All results below come from a machine-learned surrogate that estimates what the named method would give; none is a calculation or measurement. Some random noise has been added.

The table lists the ML-estimated r2SCAN+rVV10 work of separation (relaxed separated slabs minus the joined interface, per unit area, with the impurity on its preferred side) for the TiN(001)/CrB-type VB(101) interface after the addition of an amount of Mg equivalent to 0.19 ML (remark: this method has passed no lab check, and failed one on pairs that react) as 2.0 J/m2.
Entry for Pd(111) on PdCoO2(01-12) (delafossite structure) with B at an areal density of 5.8 nm^-2 between them (remark: not checked against measurements): ML-estimated r2SCAN work of separation (relaxed separated slabs minus the joined interface, per unit area, with the impurity on its preferred side) = 2.0 J/m2.
When the Rh(001)/tetragonal zirconia-type HfO2(001) junction incorporating 1.1e15 S atoms per square centimetre (remark: this method failed a lab check: a work of adhesion's change between two substrates) is treated with ML-estimated r2SCAN+rVV10, the relaxed work of separation (impurity left on the energetically preferred surface) is 0.3 J/m2.
As for an interface holding N at an areal density of 9.4 nm^-2 between Cr(110) and La2O3(0001) (A-type sesquioxide structure) (remark: this method failed a lab check: a work of adhesion's change between two substrates), the relaxed separation energy per unit area with ML-estimated r2SCAN+rVV10 comes out at 1.2 J/m².
The entry for the Sb(0001)/matlockite-type LaOBr(001) boundary decorated with a sheet density of 2.9e14 Mn atoms per cm² (remark: not checked against measurements) records the ML-estimated r2SCAN film-substrate work of separation (including relaxation, with the impurity remaining on the surface where it is more stable) as 0.1 J/m2.
For the Ga(010)/Sr-ended SrVO3(001) (cubic perovskite structure) stack with Cl at a coverage of 0.25 ML between the layers (remark: not checked against measurements), the work of separation (relaxed separated slabs minus the joined interface, per unit area, with the impurity on its preferred side) expected from ML-estimated r2SCAN is 0.5 J/m2.
With ML-estimated r2SCAN+rVV10, the work of separation after relaxation for Au(001) deposited over N at a coverage of 0.62 ML on ReB2(10-10) (rhenium diboride structure) (remark: this method has passed no lab check, and failed one on pairs that react) is about 1.7 J/m2.
Our ML-estimated r2SCAN+rVV10 estimate of the work of separation after relaxation for Pt3Sn(111) bonded to O-ended delafossite-type PdCoO2(0001) with 9.0e14 atoms/cm² of Al in between (remark: this method has passed no lab check, and failed one on pairs that react) is 4.7 J/m².
With the ML-estimated r2SCAN functional, the relaxed work of separation (impurity left on the energetically preferred surface) for PtCoO2(01-12) (delafossite structure) coated with Ag(001), with an amount of O equivalent to 0.70 ML at the boundary (remark: not checked against measurements) works out to about 1.4 J/m2.
[ML-estimated r2SCAN] The relaxed work of separation (impurity left on the energetically preferred surface) for the Ag(111)/W2C(101) (ζ-Fe2N structure) interface after the addition of 14.1 atoms/nm² of B (remark: not checked against measurements) is about 1.18 J/m2.
We report the ML-estimated r2SCAN separation energy per unit area (after relaxation, impurity kept on the side that minimizes the energy) for the interface between Co(0001) and tetragonal zirconia-type ZrO2(001) containing Cl at a dose of 3.9e14 cm^-2 (remark: not checked against measurements) as 0.0 J/m².
